ML-DFT-r2SCAN gives amorphous niobium tungsten aluminum oxide (Nb₀.₅₈W₀.₂₅Al₀.₁₇O₂.₄₅₅) (remark: a learned potential made the glass) a static relative permittivity ε_r of 13.8.
ML-DFT-r2SCAN predicts that a-Hf₃₇Si₁.₉O₂₇.₅N₃₃.₆ (remark: a learned potential made the glass) has a static relative permittivity ε_r of 24.6.
ML-DFT-r2SCAN gives amorphous aluminum phosphorus hafnium tungsten oxide (Al₀.₃₇P₀.₃₃Hf₀.₁₈W₀.₁₂O₂.₁) (remark: a learned potential made the glass) a static relative permittivity ε_r of 7.15.
ML-DFT-r2SCAN predicts that amorphous Si44Ta32Y24 oxynitride with 15% N (remark: a learned potential made the glass) has a static relative permittivity ε_r of 12.3.
ML-DFT-r2SCAN predicts that amorphous lanthanum tellurium titanium oxide (La₀.₇₃Te₀.₂Ti₀.₀₇O₁.₆₃₅) (remark: a learned potential made the glass) has a static relative permittivity ε_r of 22.2.
ML-DFT-r2SCAN predicts that amorphous boron titanium oxide (B₀.₅₆Ti₀.₄₄O₁.₇₂) (remark: a learned potential made the glass) has a static relative permittivity ε_r of 11.1.
ML-DFT-r2SCAN gives amorphous Si65Ba35 oxynitride with 63% N (remark: a learned potential made the glass) a static relative permittivity ε_r of 11.6.
ML-DFT-r2SCAN gives a-Si₂₁.₇Al₁₂.₃Y₃.₇B₃.₃O₃₂.₅N₂₆.₆ (remark: a learned potential made the glass) a static relative permittivity ε_r of 8.5.
ML-DFT-r2SCAN gives a-Zr₂₂Y₁₉.₅O₂₉.₃N₂₉.₃ (remark: a learned potential made the glass) a static relative permittivity ε_r of 24.7.
ML-DFT-r2SCAN predicts that amorphous In76Co16Zr8 oxide (remark: a learned potential made the glass) has a static relative permittivity ε_r of 16.9.
ML-DFT-r2SCAN predicts that amorphous Sn40Ge26Ga18In16 oxide (remark: a learned potential made the glass) has a static relative permittivity ε_r of 12.8.
ML-DFT-r2SCAN predicts that amorphous tantalum lanthanum zirconium silicon oxide (Ta₀.₄₄La₀.₃₈Zr₀.₁Si₀.₀₈O₂.₀₃) (remark: a learned potential made the glass) has a static relative permittivity ε_r of 19.8.
ML-DFT-r2SCAN predicts that amorphous Ag38Sb57Se5 (remark: a learned potential made the glass) has a static relative permittivity ε_r of 32.3.
ML-DFT-r2SCAN gives amorphous lanthanum zirconium silicon oxide (La₀.₆₃Zr₀.₂₅Si₀.₁₂O₁.₆₈₅) (remark: a learned potential made the glass) a static relative permittivity ε_r of 22.9.
ML-DFT-r2SCAN gives a-In-W-Zr-O (cation ratio In:W:Zr = 77:12:11) (remark: a learned potential made the glass) a static relative permittivity ε_r of 18.1.
ML-DFT-r2SCAN predicts that amorphous Ge55As24Te4Se17 (remark: a learned potential made the glass) has a static relative permittivity ε_r of 22.2.